Compound  Space group  Theory  Result
Hf3O  R-3c  ML-r2SCAN meta-GGA  average linear thermal expansivity at T = 300 K 6.6 ppm/K
AlCaCdFeO5  P212121, No. 19  ML-r2SCAN meta-GGA  lattice contribution to the thermal conductivity at 300 K (directional average, single isotope per element, r2SCAN + BTE) 3.6 W/m·K